These calculated values have been blurred a little, so none is exact

## monoclinic HfO2 (P21/c), nearest-neighbor pair of sulfur replacing an oxygen atom and a S_O substitution
approximate HSE06 results
remark: a level of S_O–S_O may be missing
complex binding energy, S_O(+2) + S_O(+2) → S_O–S_O(+4): 0.26 eV

## α-Al2O3, complex of La at an Al site and substitutional Ti on the Al sublattice
approximate HSE06 results
binding energy (positive if they attract) (La_Al(+1) + Ti_Al(+1) → La_Al–Ti_Al(+2)): -0.02 eV

## zinc-blende GaAs (F-43m), Zn at a site normally held by Ga in the first coordination shell of an empty As lattice site
approximate HSE06 results
remark: v_As can rearrange into a lower defect
binding energy of the pair in charge state 0: 0.96 eV

## diamond cubic Si (Fd-3m), Pt at a site normally held by Si and a single C interstitial on neighbouring sites
approximate HSE06 results
remark: Pt_Si–C_i(0) can rearrange into a lower defect; the host may rearrange around Pt_Si–C_i(0); Pt_Si–C_i can rearrange into a lower defect
binding energy, neutral complex from neutral partners: 1.89 eV

## 4H-SiC, Ge_Si-H_i pair
approximate HSE06 results
binding energy for all-neutral constituents: -0.07 eV